Estimated by a model fitted to DFT

monoclinic O2Zr in P21/c, Al interstitial migration, q=+3
functional: estimated r²SCAN
migration barrier: 2.25 eV